Mg2Ge2As3N (P-1), 300 K
functional: ML-r2SCAN
heat capacity weighted anharmonic linewidth percent of frequency: 0.9

Mg2ZnTe3 (Cmc21), at 300 K
functional: ML-r2SCAN
heat capacity weighted anharmonic linewidth percent of frequency: 0.9

ordered MgSe0.75S0.25 (Pmm2), 300 K
functional: ML-r2SCAN+rVV10
heat capacity weighted anharmonic linewidth percent of frequency: 0.7

Ta12VO20 (I23), 300 K
functional: ML-r2SCAN+U
heat capacity weighted anharmonic linewidth percent of frequency: 1.1

MnIn2TeO8 (Cmmm), 300 K
functional: ML-r2SCAN+U
heat capacity weighted anharmonic linewidth percent of frequency: 1.2

PW2S3O16 (Pm), 300 K
functional: ML-r2SCAN+rVV10
heat capacity weighted anharmonic linewidth percent of frequency: 4.2

ZnKMoF6 (P312), 300 K
functional: ML-r2SCAN+U
heat capacity weighted anharmonic linewidth percent of frequency: 4.4

Ba11(CN2)2N6 (P42/mnm), at 300 K
functional: ML-r2SCAN
heat capacity weighted anharmonic linewidth percent of frequency: 7.9